These calculated values have been blurred a little, so none is exact.

Turning to a film of Yb on ZnSe(110) (remark: this method failed a lab check: a barrier's change between two contacts on one III–V crystal; this method failed a lab check: a barrier's change between two nitrides or other such compounds on Si or Ge), the approximate r2SCAN with HSE06 band edges electron barrier amounts to about 0.2 eV.
For a system consisting of Ca3Sr on an amorphous Al2O3 substrate (remark: a learned potential made the glass), the approximate r2SCAN unrelaxed work of separation is about 3.15 J/m².
According to approximate HSE06, the segregation energy (from the interior of Si) for Mg incorporated on Ge or Si sites at the boundary between the Ge layer and the underlying Si(001) (1.69×10¹⁴ per cm²) equals -1.01 eV.
Property: conduction offset (film less substrate); system: rhombohedral Fe2O3(0001) covered by cubic PbSe(111); approximate r2SCAN+rVV10 with HSE06 band edges value: about -0.46 eV.
For hexagonal CdS(11-20) covered by Ruddlesden-Popper Ba2ZrS4(001), the valence offset (film less substrate) at the approximate r2SCAN+rVV10 with HSE06 band edges level of theory is -0.06 eV.
With exchange and correlation described by approximate HSE06, the binding energy (positive if they attract) (N_O(+3) + Y_Hf(-1) → N_O–Y_Hf(+2)) for a nearest-neighbor N_O–Y_Hf pair in monoclinic ordered Hf0.5Zr0.5O2 (#7, an ordered alloy) is 0.3 eV.
The entry for oxygen-vacancy-assisted migration of oxygen-site nitrogen in trigonal lanthanum sesquioxide (#164, hexagonal, +1 charge state) records the approximate r2SCAN upper bound on the migration barrier (in all three dimensions) as 1.35 eV.
